Surrogate-model predictions

When a Hf5Te4 (110)/TbMg (100) junction is calculated with ML-predicted r2SCAN+rVV10, the W_sep is 1.85 J m-2.
We ran ML-predicted r2SCAN+rVV10 on a FePt (101)/AgInSe2 (110) junction (remark: this method failed a lab check: work of separation) and found that its W_sep is 1.53 J m-2.
We ran ML-predicted r2SCAN+rVV10 on a CaZn2P2 (10-11)/Nd2O3 (0001) junction and found that its W_sep is 0.79 J m-2.
We ran ML-predicted r2SCAN+rVV10 on an Au (111)/Cu2HgSiTe4 (001) junction (remark: this method failed a lab check: work of separation) and found that its W_sep is 0.99 J m-2.
We ran ML-predicted r2SCAN+rVV10 on Pnma Sr3GeO(010) on I4/mmm Ba2HfS4(001) and found that its W_sep is 0.98 J m-2.
We ran ML-predicted r2SCAN+rVV10 on a NiTe2 (0001)/ScVO4 (101) junction (remark: this method failed a lab check: work of separation) and found that its W_sep is 0.42 J m-2.
We ran ML-predicted r2SCAN+rVV10 on a Hf2S (10-10)/rhombohedral BaTiO3 (11-20) junction (remark: this method failed a lab check: work of separation) and found that its W_sep is 1.21 J m-2.
When Fd-3m YRh2(111) on P-3m1 TiSe2(0001) is calculated with ML-predicted r2SCAN+rVV10, the W_sep is 2.2 J m-2.
When a Ga (111)/RuAl (111) junction is calculated with ML-predicted r2SCAN+rVV10, the W_sep is 4.78 J m-2.
When a ScPd3 (100)/Ta2B (001) junction is calculated with ML-predicted r2SCAN+rVV10, the W_sep is 4.84 J m-2.
We ran ML-predicted r2SCAN+rVV10 on Mg (0001) on HfO2 (100) (polar orthorhombic hafnia type) (remark: this method failed a lab check: a work of adhesion's change between two substrates) and found that its W_sep is 0.95 J m-2.
When Pm-3m VTc(110) on C2/m BaBiO3(10-1) is calculated with ML-predicted r2SCAN+rVV10 (remark: this method failed a lab check: work of separation), the W_sep is 3.72 J m-2.
We ran ML-predicted r2SCAN+rVV10 on an Ag (111)/MoSe2 (0001) junction (remark: this method failed a lab check: work of separation) and found that its W_sep is 0.78 J m-2.
When a K2Se (111)/KBr (100) junction is calculated with ML-predicted r2SCAN+rVV10, the W_sep is 0.24 J m-2.
We ran ML-predicted r2SCAN+rVV10 on an AlGaAs2 (100) [zincblende (110)]/ZnAl2O4 (110) junction and found that its W_sep is 1.69 J m-2.
We ran ML-predicted r2SCAN+rVV10 on a Ge (100)/GaAs (100) junction and found that its W_sep is 1.3 J m-2.
We ran ML-predicted r2SCAN+rVV10 on Sr (111) on tungsten carbide-type MoC (10−11) (remark: this method has passed no lab check, and failed one on pairs that react) and found that its W_sep is 2.05 J m-2.
When P63/mcm Ti5Si3(10-11) on Cmcm ScSi(010) is calculated with ML-predicted r2SCAN+rVV10, the W_sep is 2.83 J m-2.
We ran ML-predicted r2SCAN+rVV10 on Pm-3m ScRh3(111) on F-43m InSb(111)A (remark: this method failed a lab check: work of separation) and found that its W_sep is 2.38 J m-2.
We ran ML-predicted r2SCAN+rVV10 on P4/mbm Mo3B2(100) on Pm-3m ScRh3(100) and found that its W_sep is 5.28 J m-2.
We ran ML-predicted r2SCAN+rVV10 on Pm-3m HoTl(100) on I4/mmm MoSi2(001) and found that its W_sep is 3.45 J m-2.
When a LaTe (100)/ZrB2 (10-11) junction is calculated with ML-predicted r2SCAN+rVV10, the W_sep is 2.12 J m-2.
We ran ML-predicted r2SCAN+rVV10 on a FePt (001)/CaMg2N2 (0001) junction (remark: this method failed a lab check: work of separation) and found that its W_sep is 1.26 J m-2.
We ran ML-predicted r2SCAN+rVV10 on P21/c Pd7Se2(001) on Pnma CaSnO3(010) (remark: this method failed a lab check: work of separation) and found that its W_sep is 1.63 J m-2.